# Learned estimates of DFT results for possibly hypothetical materials (not calculations)

With an ML model of the study of adsorption in HSE06 (starting from r2SCAN's structures), we obtain for SrSiAs2 (102) (I-42d) an adsorption energy of OH by HSE06 of -1.12 eV.
Calculations on strontium yttrate (100) (I-42d) with an ML model of the study of adsorption in HSE06+D4 (starting from r2SCAN's structures) yield an adsorption energy of NH3 by HSE06+D4 of -1.13 eV.
With ML-r2SCAN, we obtain for Pd8In4MoTe8 (11-23) (P6_3/mmc) an adsorption energy of H by r2SCAN of -0.34 eV.
Calculations on CoCrC2 (10-14) (R-3m) with ML-r2SCAN yield an adsorption energy of CO by r2SCAN of -1.36 eV.
Calculations on the (100) surface of K2In3 (I4/mmm) with an ML model of the study of adsorption in HSE06+D4 (starting from r2SCAN's structures) yield an adsorption energy of N by HSE06+D4 of 0.82 eV.
With an ML model of the study of adsorption in HSE06 (starting from r2SCAN's structures), we obtain for the (10-14) surface of Ba3Au2 (R-3m) an adsorption energy of CO by HSE06 of -0.79 eV.
With an ML model of the study of adsorption in HSE06 (starting from r2SCAN+rVV10's structures), we obtain for the (100) surface of Zr2Hg3In3 (Cmmm) an adsorption energy of CO by HSE06 of -1.52 eV.
Calculations on MgTiB4 (001) (P1) with ML-RPBE yield an adsorption energy of S by RPBE of -2.14 eV.
With an ML model of the study of adsorption in HSE06 (starting from r2SCAN's structures), we obtain for the (010) surface of YScZn (Pnma) an adsorption energy of C by HSE06 of 1.03 eV.
With ML-RPBE, we obtain for titanium(IV) telluride (110) (Pa-3) an adsorption energy of O by RPBE of -0.54 eV.
With an ML model of the study of adsorption in HSE06 (starting from r2SCAN's structures), we obtain for YTiRh (001) (P4/nmm) an adsorption energy of H by HSE06 of -0.77 eV.
Calculations on strontium gallate (001) (Pnma) with ML-r2SCAN yield an adsorption energy of O by r2SCAN of 2.20 eV.
Calculations on NdCu2Ga9 (210) (I4_1/amd) with an ML model of the study of adsorption in HSE06 (starting from r2SCAN's structures) yield an adsorption energy of H by HSE06 of -0.10 eV.
Calculations on Pd2NbGa (116) (I4/mmm) with ML-r2SCAN yield an adsorption energy of F by r2SCAN of -1.78 eV.
Calculations on the (111) surface of Pd2Se3 (Pbcn) with an ML model of the study of adsorption in HSE06+D4 (starting from r2SCAN's structures) yield an adsorption energy of OH by HSE06+D4 of 0.91 eV.
Calculations on VCoIr2 (100) (Cmcm) with ML-RPBE yield an adsorption energy of H by RPBE of -0.64 eV.
With ML-RPBE, we obtain for the (01-11) surface of La3Mg5AlGa12Ni2 (P-3m1) an adsorption energy of NH by RPBE of -0.41 eV.
Calculations on the (011) surface of LiNiAu (Pmmn) with ML-BEEF-vdW, on RPBE's structures yield an adsorption energy of O by BEEF-vdW of -0.28 eV.
With an ML model of the study of adsorption in HSE06+D4 (starting from r2SCAN's structures), we obtain for the (100) surface of NbOsSb (F-43m) an adsorption energy of H by HSE06+D4 of -0.90 eV.
With an ML model of the study of adsorption in HSE06 (starting from r2SCAN's structures), we obtain for Cu2AgTe4Pt8 (100) (Pa-3) an adsorption energy of S by HSE06 of -0.59 eV.
Calculations on MnFe4Ni15 (100) (P4/mmm) with ML-BEEF-vdW, on RPBE's structures yield an adsorption energy of H by BEEF-vdW of -0.50 eV.
With ML-RPBE, we obtain for Rh3P8 (10-11) (R-3) an adsorption energy of OH by RPBE of -0.23 eV.
Calculations on Zr4SiN2 (001) (I4/mmm) with an ML model of the study of adsorption in HSE06 (starting from r2SCAN's structures) yield an adsorption energy of O by HSE06 of -1.60 eV.
Calculations on Co5C (0001) (P-62m) with an ML model of the study of adsorption in HSE06 (starting from r2SCAN+rVV10's structures) yield an adsorption energy of COOH by HSE06 of -1.32 eV.